BaMoO8SrW in No. 119 / ML-DFT-r2SCAN / highest longitudinal piezoelectric charge constant d: 0.7 pC/N
In4Ir2NiPd5Sr16 in No. 115 / ML-DFT-r2SCAN / absorptive part ε2 of the complex permittivity for 633 nm light: 12.2
Zr6Zn3Ir4Au3 in P-31m / ML-DFT-r2SCAN / highest plasma frequency ωp in any direction: 3.20 eV
CuO3Si in No. 148, T = 300 K / ML-DFT-r2SCAN / median phonon mean free path for heat conduction: 84 nm
Zr6SiIn2 in P42/m / ML-DFT-r2SCAN / second-order elastic constant C11: 166 GPa
ordered Ga2Te1.5Se1.5 in No. 160 / ML-r2SCAN+rVV10 and r2SCAN / electron polaron binding energy: 7 meV
Ag2Au8Mg4PdSr in No. 63 / ML-DFT-r2SCAN / absorption cross section per particle volume (C_abs/V) for a small sphere immersed in water, 400 to 700 nm: 22.1 μm²/μm³
F18Mn3Ni2Zn in No. 148 / ML-r2SCAN+U / second-order elastic constant C13: 32 GPa
As8FeTi2 in No. 123 / ML-DFT-r2SCAN / paramagnetic Curie–Weiss temperature: -29 K
chalcopyrite As2BeGe, vacant As site / ML-DD-RSH-CAM (remark: further charges may be stable) / charge-state transition level (+/0) under the CBM: 1.14 eV
RhTa2W in No. 123 / ML-DFT-r2SCAN / transverse contraction ratio: 0.349
Co2Ge2Y in No. 139 / ML-DFT-r2SCAN / imaginary part of the interband dielectric function at 1 eV: 27.4
InO3Sc in No. 62 / ML-r2SCAN shifted to the HSE06 gap / Abbe number: 34.3
MgInO(BO3) in Pnma / ML-DFT-r2SCAN / F_vib including zero-point energy at 298 K: 69 meV per atom
Fe2La3 in No. 166 / ML-r2SCAN+rVV10 / minimum unscreened plasma frequency: 1.91 eV
BaNi3Zn2 in No. 191 / ML-DFT-r2SCAN / second-order elastic constant C11: 143 GPa